{"formula": "Ba3Fe3Se7", "sg": "P63mc, hexagonal", "xc": "ML-r2SCAN+rVV10", "hole mass [m_e]": 4.2}
{"formula": "C26H18I2N2Pd", "sg": "P-1", "xc": "ML-r2SCAN+rVV10", "hole mass [m_e]": 9.1}